According to ML-HSE06+SOC, the In0.3125Ga0.6875As0.25Sb0.75–In0.125Al0.875As0.375Sb0.625 heterointerface on a (110) GaSb substrate (remark: this method failed a lab check) has a CBM of In0.125Al0.875As0.375Sb0.625 relative to In0.3125Ga0.6875As0.25Sb0.75 of 0.73 eV.
According to an ML model of a dielectric-dependent hybrid+SOC, NaNbO3/LaGa0.5Sc0.5O3 on LaScO3(001) (remark: this method failed a lab check) has a VBM of NaNbO3 relative to LaGa0.5Sc0.5O3 of 0.28 eV.
At the ML-r²SCAN+rVV10 level, CuCd2AlTe4 [I-42m] (remark: without LO-TO splitting) shows a highest Γ-point phonon frequency of 307 1/cm.
According to ML-r²SCAN on a learned potential's paths, Co migration by the vacancy mechanism in Co6NiPd [Fm-3m] (path: the easiest) has a diffusion barrier of 0.93 eV.
At the ML-r²SCAN+U level, SnWF5 [C2/c] shows a shear modulus μ of 11.9 GPa.
At the ML-r²SCAN with hybrid band edges level, InAs covered by a-Al0.8Ga0.2O1.5 (remark: a learned potential made the glass; this method failed a lab check) shows a conduction-band offset ΔEc (Al0.8Ga0.2O1.5 relative to InAs) of 2.92 eV.
According to ML-r²SCAN, the double perovskite Sr2CaMoO6(11-1) surface has a specific surface energy of 1.05 J m-2.
At the ML-HSE06 level, yttrium orthocobaltite (YCoO3) [C2/c] shows an estimated electronic band gap of 2.68 eV.
At the ML-r²SCAN+rVV10 level, ScZnCF [R-3m] (temperature: 300) shows an isotopically pure average lattice thermal conductivity at 300 K (r2SCAN, BTE) of 7.3 W/m·K.
According to ML-r²SCAN+rVV10, Pm-3m LaSn3(100) on P-4m2 AlGaAs2(100) [zincblende (110)] (remark: this method failed a lab check) has a work of interfacial separation of 1.07 J m-2.
According to ML-r²SCAN+rVV10, the TaSe2–GaTe monolayer interface has an unrelaxed work of adhesion of 0.26 J m-2.
At the ML-r²SCAN+rVV10 level, amorphous HfTeZrAlOx (Hf:Te:Zr:Al = 50:26:12:12) (remark: a learned potential made the glass) shows a mass density (ρ) of 7.10 g/cm3.